compound	space group	theory	ρ0λ along the best axis [×10⁻¹⁶ Ω m²]
Ca3Au2Si4	C2/m, #12	ML-r2SCAN meta-GGA	14.5
Ba2Zn3Ga2	C2/m	ML-r2SCAN meta-GGA	14.3
ZrNi3Si2	R-3m, #166	ML-r2SCAN meta-GGA	12.1
Ba2LaZr2O7	I4/mmm	ML-r²SCAN+U	36.2
Ca2AlIr4Ga3	P-4m2	ML-r2SCAN meta-GGA	16.4
ScAu2Co9	R-3m	ML-r2SCAN meta-GGA	11.8
CaAg2Mg2	I4/mmm, #139	ML-r2SCAN meta-GGA	10.8
TcPdGeAl	P4mm, #99	ML-r2SCAN meta-GGA	15.9
Sm2Ru2Sn	C2/c, #15	ML-r2SCAN meta-GGA	37.3
Ba2CuGePd12Pt6	R-3m, #166	ML-r2SCAN meta-GGA	15.3
ordered Sr3Si2.5Sn2.5	P4/mmm, #123	ML-r2SCAN meta-GGA	26.0
B2Ru3Ge5	Ibam, #72	ML-r2SCAN meta-GGA	49.1